# Predictions of a model fitted to DFT for real and hypothetical materials (not first-principles results)

Task: estimate the ML-r2SCAN result for radium difluoride (Pnma) (T = 300 K).
Answer: isotopically pure lattice thermal conductivity 1.63 W/(m K)

Task: estimate the ML-r2SCAN+rVV10 result for rhombohedral InGaZnO4 (11-20) covered by cubic MgAg (100) (remark: this method failed a lab check).
Answer: work of separation 2.07 J/m²

Task: estimate the ML-r2SCAN+rVV10 result for K6HgCl8 (Fm-3m).
Answer: hole mass 9.1 m_e

Q: What does ML-r2SCAN give for FrMg4Sb3 (P4/mmm)?
A: The electronic permittivity by r2SCAN is 7.57.

Q: What does ML-r2SCAN give for TiVGaC (P-6m2)?
A: The formation energy is -0.73 eV per atom.

Q: What does ML-r2SCAN give for VPt3 on β-Ga2O3(010)?
A: The interface energy is 1.50 J/m².

Task: estimate the ML-HSE06 with spin–orbit coupling result for the Al0.125In0.875P/Al0.3125In0.6875As heterojunction (substrate: InP(001)) (remark: this method failed a lab check).
Answer: electron barrier from the first layer into the second -0.20 eV

Task: estimate the ML-r2SCAN+rVV10 result for Zr(GaH4)4 (P-43m).
Answer: shear modulus 5.5 GPa